compound	space group	system	functional	remark	result
Mg2CdSe3	Cc	-	ML-r2SCAN+rVV10	-	estimated band gap with SOC 2.3 eV
trigonal SrMg2Sb2(0001)/chalcopyrite CaGeN2(001) junction	-	-	ML-r2SCAN+rVV10	-	interface dipole potential 0.3 eV
cubic GaN(100) covered by cubic SiC2N4(110)	-	-	ML-r2SCAN+rVV10 with HSE06 band edges	-	conduction band step from GaN to SiC2N4 2.3 eV
RhMgO2F	P4mm, #99	at T = 300 K	ML-r2SCAN+rVV10	-	lattice thermal conductivity along the c axis 10 W/(m·K)
Ce3Al	P21/m, #11	-	ML-r²SCAN	-	interband ε2 at 5 eV 6.3
ZnSbAsO6	P42nm, #102	at T = 300 K	ML-r2SCAN+U	-	four-phonon scattering as a percentage of all scattering of heat-carrying phonons 4.4
BaGaBi	I41md, #109	-	ML-r2SCAN+rVV10	-	density of states at the Fermi level 0.09 per eV per atom
MnBa2F6	P-1, #2	-	ML-r2SCAN+U	-	ωLO,max at Γ 438 cm^-1
orthorhombic HfTe5(010)/rhombohedral LaSb5O12(10-14) contact	-	-	ML-r2SCAN+rVV10 with HSE06 band edges	this method failed a lab check	hole Schottky barrier 2.7 eV
Ca2Ce4Ga11Ge2Mo18	P-42m, #111	-	ML-r²SCAN	-	magnitude of the spin polarisation P at the Fermi energy 3 %
TiO2	C2/m, #12	Ga_Ti defect	ML-HSE	further charges may be stable	transition level ε(-/0) measured down from the CBM 3.3 eV
BaAlSiN3	P21, #4	(102) surface, from the bulk band edges	ML-HSE	-	electron affinity -0.1 eV
stannite-type CuZn2InSe4	-	(101) surface, from the bulk band edges	ML-r2SCAN+rVV10	-	electron affinity 4.6 eV
BeSnAs2	I-42d, #122	-	ML-r²SCAN	-	hole polaron binding energy 5 meV
Nb14IrPt	Cmmm, #65	-	ML-r²SCAN	-	minimum plasma frequency 4.5 eV
SrPtIrO6	P312, #149	-	ML-r2SCAN and HSE06	-	maximum longitudinal piezoelectric strain coefficient 2 pC/N
CoPdMgZn	I-4m2, #119	-	ML-r²SCAN	-	μ0M 0.00 T
Mn2FeNiIr2Al2	P-4m2, #115	-	ML-r²SCAN	-	second-order elastic constant C11 340 GPa
Fe2GaB	Pmm2, #25	-	ML-r²SCAN	-	μ0M 0.53 T
Rb4Al2CdGa4Bi4O18	P21, #4	-	ML-r²SCAN	-	effective hole mass for density of states calculations 10 m_0
ordered Sr0.2Ca0.8S	I4/mmm, #139	at T = 300 K	ML-r2SCAN+rVV10	-	lattice thermal diffusivity 7 mm²/s
ThPoO	P4/nmm, #129	-	ML-r2SCAN+rVV10 shifted to the HSE06 gap	-	index of refraction n for 589 nm light 3.5
YOs2	Fd-3m	-	ML-r²SCAN	-	solar absorptivity of the opaque material 33 %
CaGaCl3	P21/m, #11	-	ML-r2SCAN+rVV10	-	estimated min. direct gap 4.1 eV